## Sr-La-Ga compound SrLaGa (No. 63)
ML-r²SCAN results
zero-point energy: 17.4 meV/atom